# Properties predicted by machine learning for known or invented materials (not first-principles results)

Crystal	Space group	Functional	Im ε_inter at ħω = 1.5 eV
Al2Ga4Sr	Cmcm	ML-DFT (r2SCAN)	29.1
Ga2PdPtRh2Zn2	Fdd2	ML-DFT (r2SCAN)	17.6
BeCu4O7SbSr2	P1	ML-DFT (r2SCAN)	1.73
C2N2SeY6	C2/m	ML-DFT (r2SCAN)	7.8
Cr6Ga16Si7	Fm-3m	ML-DFT (r2SCAN)	33.1
AgIn5Se8	F-43m	ML-DFT (r2SCAN)	1.53
Pr6ScZn5Sn2Pt2	R-3m	ML-DFT (r2SCAN)	25.2
Au2Er2Sn	P42/mnm	ML-DFT (r2SCAN)	32.8
BaF9Zn3	P6/mmm	ML-DFT (r2SCAN)	0.464
BaLaMg10	Fmmm	ML-DFT (r2SCAN)	30.1
Sr2AgUO6	Fm-3m	ML-DFT (r2SCAN)	1.01
AsMn3V	Pbcm	ML-DFT (r2SCAN)	27.0
As3Mo4PSr2	P-4m2	ML-DFT (r2SCAN)	14.6
Ge3Ir4La2Ti	Pm	ML-DFT (r2SCAN)	19.3
Al4Pt3	R-3m	ML-DFT (r2SCAN)	16.4
N6ThZr4	Cmcm	ML-DFT (r2SCAN)	5.24
Ag2CaCu3	P63/mmc	ML-DFT (r2SCAN)	11.4
GaSSi2Ta4	P-6m2	ML-DFT (r2SCAN)	26.1
Au3Ba2Ga4W	Fmm2	ML-DFT (r2SCAN)	26.3
IrSn2Zr6	P-62m	ML-DFT (r2SCAN)	23.8
Ga5Mg7Pd4Zr	F-43m	ML-DFT (r2SCAN)	28.4
InHfTe4	P2/m	ML-r2SCAN+rVV10	11.1
In5Ni4Rh	P4/mmm	ML-DFT (r2SCAN)	9.7
PrAu2Al2	P4/nmm	ML-DFT (r2SCAN)	16.4